Neural-network predictions for materials that may not exist (not simulated directly)

Formula & Theory & Remark & Work of separation [J/m²] \\
\hline
monoclinic Nb$_2$O$_5$(111)/γ-Ca$_2$GeO$_4$(010) & ML-r2SCAN+rVV10 & this method failed a lab check & 1.39 \\
rhombohedral ZnSnF$_6$(01$\bar{1}$2)/cubic CaTe(100) & ML-r2SCAN+rVV10 & this method failed a lab check & 0.59 \\